# Approximate values from a learned model for possibly hypothetical materials (not simulated directly)

ML-r2SCAN gives Ag on Ga2AsSb(001) an interface energy of 0.68 J/m². ML-r2SCAN predicts that amorphous Ta43Si30Te27 oxide (remark: a learned potential made the glass) has a static dielectric constant of 12.8. ML-r²SCANh gives Ni2Co3O8 (space group Imm2) an electronic permittivity of 8.9. ML-r2SCAN gives NaBi4TeP5O20 (space group Pm) a shear modulus of 32.2 GPa. ML-r²SCAN+rVV10 with HSE06 band edges predicts that Si on In's site in ZnInSbTe (space group R3m) (remark: further charges may be stable) has a transition level above valence band (0/-1) of 1.14 eV. ML-r²SCAN with HSE06 band edges predicts that a vanadium dopant on a Ta site in LuTaO4 (space group P2/c) (in the growth that favours it most) (remark: further charges may be stable) has a formation energy with Fermi level in mid gap of 0.49 eV. ML-r²SCAN with HSE06 band edges gives the H interstitial in Ba3TeO6 (space group P2_1/c) (in the growth that favours it most) (remark: further charges may be stable) a formation energy with Fermi level in mid gap of 0.81 eV. ML-r²SCAN+rVV10 gives ML platinum disulfide on a hafnium nitride (100) electrode a unrelaxed work of separation of 2.63 J/m². ML-r2SCAN predicts that Sc2Pt9As (space group P4/mmm) has a shear modulus of 76 GPa. ML-r2SCAN gives Mg2Al2C2S (space group R-3m) an electronic permittivity by r2SCAN of 6.62. ML-r2SCAN gives Ba2Mg (space group C2/m) a predicted band gap of 0.00 eV. an ML model of a learned potential gives amorphous Si53Ta25La22 oxide a density of 4.54 g/cm³. ML-r2SCAN predicts that Fe4Co5AgGe3 (space group R3) has a bulk modulus of 174 GPa. ML-r2SCAN predicts that Cs2GeF6 (space group C2/c) (remark: without LO-TO splitting) has a highest zone-center phonon frequency of 630 cm-1. ML-r²SCAN+rVV10 gives the zircon-type zirconium silicate (110)/cubic ruthenium aluminide (110) interface (remark: this method failed a lab check) a work of separation of 1.59 J/m². ML-r²SCAN+rVV10 gives the cubic cobalt monosilicide (111)/tetragonal PdHg(110) interface (remark: this method failed a lab check) a work of separation of 2.66 J/m². ML-r2SCAN gives the (001) surface of NaGd2O2 (space group I4/mmm) a work function of 2.92 eV. ML-r²SCAN+rVV10 predicts that HfSeS (space group Pmn2_1) has a hole mass of 0.53 m_e. ML-r²SCAN+rVV10 gives a-Mg-Si-O-N (cation ratio Mg:Si = 59:41, N/(N+O) = 0.36) (remark: a learned potential made the glass) a density of 2.89 g/cm³. ML-HSE06 gives Sr2Ca2Co3FeO12 (space group Pm) a predicted band gap of 0.00 eV. ML-r²SCAN+U, with HSE06's ε∞ gives Cs7BaTb21In2O46 (space group Pmm2) a static dielectric constant of 13.0. ML-HSE06 predicts that BaCaGeO4 (space group Pnma) has a predicted band gap of 5.52 eV. ML-r²SCAN with HSE06 band edges predicts that the O self-interstitial in Sr4Tl2Ru3O19 (space group P-1) (remark: further charges may be stable) has a transition level above valence band (+1/0) of 1.11 eV. ML-r²SCAN with HSE06 band edges gives the VSn2/β-Ga2O3(010) interface (remark: this method failed a lab check) an electron barrier of 0.48 eV. an ML model of a dielectric-dependent hybrid + SOC gives the junction between potassium niobate and NaNb0.25Ta0.75O3, pseudomorphic on LaAl0.75Sc0.25O3(001) (remark: this method failed a lab check) an electron barrier from the first layer into the second of 0.86 eV. ML-r2SCAN gives the tantalum hemicarbide/Cd2SeTe(001) interface an interface energy of 0.97 J/m². ML-r²SCAN+rVV10 gives a-Ge–Sb–Te–S (15 at.% Ge, 9 at.% Sb, 14 at.% Te and 62 at.% S) (remark: a learned potential made the glass) a density of 3.43 g/cm³. ML-r2SCAN gives Sc15Cu12Ru4Pt5 (space group I222) a plasma frequency of 2.57 eV. ML-r²SCAN with HSE06 band edges predicts that an In-on-Al antisite in In2GaAlP4 (space group I-42m) (in the growth that favours it most) (remark: further charges may be stable) has a formation energy with Fermi level in mid gap of 0.00 eV. ML-r²SCAN+rVV10 predicts that bilayer CdCl2 (remark: this method failed a lab check) has a work of separation of 0.181 J/m². ML-r2SCAN predicts that the (101) surface of ZrMnSi (space group Pnma) has an adsorption energy of O by r2SCAN of -2.93 eV. ML-r²SCAN with hybrid band edges gives the Al0.7Si0.3O0.66N0.66/Ga2AsSb interface (remark: a learned potential made the glass; this method failed a lab check) an electron barrier of 2.46 eV.